Surrogate-model predictions

Task: estimate the surrogate DFT-HSE06 result for an I–Sc defect pair (I(O)–Sc(Hf)) in o-HfO2 in Pca21 (remark: shallow levels aren't counted).
Answer: transition level below conduction band (+4/+2) 5.26 eV

Task: estimate the surrogate DFT-HSE06 result for an In–Cu defect pair (In(Zr)–Cu(i)) in monoclinic O2Zr (remark: shallow levels aren't counted).
Answer: transition level below conduction band (0/-2) 0.44 eV

Task: estimate the ML-estimated DFT-HSE06 result for an As–I defect pair (As(Si)–I(Si)) in c-Si (remark: shallow levels aren't counted).
Answer: transition level below conduction band (+2/+1) 0.57 eV